Surrogate-model predictions

Compound & System & Functional & Remark & +1/0 level below the conduction band minimum [eV] \\
\hline
wurtzite GaN & nearest-neighbor pair of a F_i interstitial and a chlorine atom at an interstitial site & surrogate HSE06 & shallow levels aren't counted & 2.76 \\